Estimates, from a fitted model

For each compound: ML-estimated Debye temperature [K]; ML-estimated coefficient of linear thermal expansion [10⁻⁶/K]; ML-estimated thermal conductivity λ [W/(m K)]; ML-estimated melting point [K]
BaCr2S4 = 300, 11.1, 1.80, 1684
LuB3 = 600, 6.9, 39.1, 2870
Mg1.34Co1.66O4 = 580, 8.5, 9.5, 1916
NaB(GeO3)2 = 500, 10.1, 3.56, 1361
B1.1Ir0.15Rh0.85 = 450, 8.6, 25.0, 1805
Mg3Fe2Ge3S12 = 330, 10.2, 1.67, 1232
Ir0.9Sb0.672Bi0.168Se (P213, no. 198) = 290, 7.7, 5.2, 1709
HfMgCu2 = 300, 14.5, 40.1, 1331
Pd2K6Ni3 = 160, 33.1, 17.6, 661
GeTeI = 140, 20.5, 1.09, 659
TmTlCu4 = 270, 15.8, 1.88, 1199
TiPbO4 = 430, 5.6, 5.4, 1538
SeBr0.8Cs0.2 = 120, 39.9, 0.53, 520
SmZnPd = 220, 15.4, 14.3, 1269
Li0.5Cs0.5I = 130, 48.5, 0.57, 765
YV3Fe2As8 = 390, 11.8, 2.51, 1494